Machine-learning estimates:

Within ML-r2SCAN meta-GGA, In1 K3 P2 (P-1) is found to have a Debye temperature of the mean phonon frequency of 265 K. Hf1 O4 Sr2 (P-4) was studied in ML-r2SCAN meta-GGA, where its Debye temperature of the mean phonon frequency equals 544 K. Within ML-r²SCAN+rVV10, Hf1 Se6 Ta2 (I41md) is found to have a Debye temperature of the mean phonon frequency of 289 K. Within ML-r2SCAN meta-GGA, Al2 Cl4 Y1 (I-4) is found to have a Debye temperature of the mean phonon frequency of 337 K. Cr3 Cu2 Fe9 S20 Sc1 (R-3m) was studied in ML-r2SCAN meta-GGA, where its Debye temperature of the mean phonon frequency equals 437 K. Within ML-r2SCAN meta-GGA, Mo1 N3 Sc1 (Cmcm) is found to have a Debye temperature of the mean phonon frequency of 793 K. Tb2Ti2VWN8 (Ccce) was studied in ML-r2SCAN meta-GGA, where its Debye temperature of the mean phonon frequency equals 727 K. Ta4GaC3 (P63/mmc) was studied in ML-r2SCAN meta-GGA, where its Debye temperature of the mean phonon frequency equals 626 K. Within ML-r2SCAN meta-GGA, Ba1 Hf3 P1 (Cmcm) is found to have a Debye temperature of the mean phonon frequency of 269 K. Within ML-r²SCAN+U, LiFeAsO4 (Pnma) is found to have a Debye temperature of the mean phonon frequency of 719 K. Ge2Te3 (Immm) was studied in ML-r2SCAN meta-GGA, where its Debye temperature of the mean phonon frequency equals 188 K. Within ML-r²SCAN+rVV10, KSiIO6 (P-1) is found to have a Debye temperature of the mean phonon frequency of 845 K. Ba6 Se4 Te1 (Cmcm) was studied in ML-r²SCAN+rVV10, where its Debye temperature of the mean phonon frequency equals 170 K. Within ML-r2SCAN meta-GGA, Co6 P6 Pb2 Sr7 (P63mc) is found to have a Debye temperature of the mean phonon frequency of 326 K. Within ML-r2SCAN meta-GGA, lithium iron nitride (Ibam) is found to have a Debye temperature of the mean phonon frequency of 783 K. Nd2 O11 Ra3 Sn3 (C2/c) was studied in ML-r2SCAN meta-GGA, where its Debye temperature of the mean phonon frequency equals 493 K.